Estimates from a network trained on simulations for possibly hypothetical materials (not first-principles results):

ML-r2SCAN+rVV10 run on a-Ta₆₅H₁₄N₂₁ (2.158 g/cm3) (remark: a learned potential made the glass) finished: formation energy = -0.42 eV/atom
ML-DFT-r2SCAN run on amorphous Y₆₃B₂₈Al₉ alloy (remark: a learned potential made the glass) finished: formation energy = -0.13 eV/atom
ML-DFT-r2SCAN run on amorphous Ta₄₃Ti₂₉Ni₂₈ alloy (remark: a learned potential made the glass) finished: formation energy = -0.04 eV/atom
ML-DFT-r2SCAN run on amorphous Fe₅₉Co₂₁B₉P₁₁ alloy (remark: a learned potential made the glass) finished: formation energy = -0.05 eV/atom
ML-r2SCAN+rVV10 run on amorphous Si50Hf23Y19Sc8 oxynitride with 22% N (remark: a learned potential made the glass) finished: formation energy = -2.92 eV/atom
ML-r2SCAN+rVV10 run on a-Ge₈S₆₁In₃₁ (remark: a learned potential made the glass) finished: formation energy = -0.52 eV/atom
ML-r2SCAN+rVV10 run on a-Sn₂₅Al₁₅In₁₇Se₄₃ (remark: a learned potential made the glass) finished: formation energy = -0.45 eV/atom
ML-r2SCAN+rVV10 run on amorphous Fe61Ta36Si3 oxide (remark: a learned potential made the glass) finished: formation energy = -2.56 eV/atom
ML-DFT-r2SCAN run on amorphous Fe₆₂Co₁₉Zr₁₉ alloy (remark: a learned potential made the glass) finished: formation energy = 0.02 eV/atom
ML-r2SCAN+rVV10 run on a-Ga₁₁In₁₆Se₂₄Te₄₉ (remark: a learned potential made the glass) finished: formation energy = -0.26 eV/atom
ML-r2SCAN+rVV10 run on amorphous 70.3SiO₂-9.9K₂O-19.8SrO (mol%) (remark: a learned potential made the glass) finished: formation energy = -2.99 eV/atom
ML-r2SCAN+rVV10 run on a-B₃₅C₇N₄₀H₁₈ (2.497 g/cm3) (remark: a learned potential made the glass) finished: formation energy = -0.67 eV/atom